Machine-learning estimates, not calculations

- Fm-3m Co2MnSn(100)/Fd-3m C(111) interface: estimated r2SCAN+rVV10 (remark: this method failed a lab check: work of separation) ideal work of separation 5.09 J/m^2